Properties predicted by machine learning for materials that may not exist (not first-principles results).

Crystal  Symmetry  Theory  CO adsorption energy (r2SCAN) [eV]
(10-14)-oriented Be3TaN3 surface  P6_3/mmc, hexagonal  ML-r²SCAN  -2.23